| compound | symmetry | theory | bulk modulus [GPa] |
|---|---|---|---|
| W₂Ru₃Ir₃ | No. 6 | ML-DFT (r2SCAN) | 358 |
| Y₃Al₈In₃Ga₃Bi₃Au₆ | No. 115 | ML-DFT (r2SCAN) | 82 |
| Zn2P2O7 | P-1 | ML-DFT (r2SCAN) | 104 |
| TlAgI₂ | No. 140 | ML-DFT (r2SCAN) | 20.0 |
| LaSrOs2Pd2B4 | P-4m2 | ML-DFT (r2SCAN) | 127 |
| NdPd₂Pt₃ | No. 191 | ML-DFT (r2SCAN) | 181 |
| Sn₂Pt₄Pb₃Ge | No. 115 | ML-DFT (r2SCAN) | 101 |
| BaHf₄Mg₂In₆Ga₈ | No. 123 | ML-DFT (r2SCAN) | 69 |
| Ta₅Ru₂Ge | No. 140 | ML-DFT (r2SCAN) | 236 |
| Ca₂Zn₂In₃ | No. 12 | ML-DFT (r2SCAN) | 47.4 |
| SrSbO₂F | No. 11 | ML-DFT (r2SCAN) | 42.0 |
| cubic double perovskite Sr₂AlSbO₆ | - | ML-r2SCAN+rVV10 | 185 |
| Ca2GaPbN | P21/m | ML-DFT (r2SCAN) | 50.5 |
| RbMgPS₄ | No. 82 | ML-r2SCAN+rVV10 | 20.0 |
| Ti₃Tc₂Ga | No. 123 | ML-DFT (r2SCAN) | 178 |
| Y4V3Ga4Al | R3m | ML-DFT (r2SCAN) | 78 |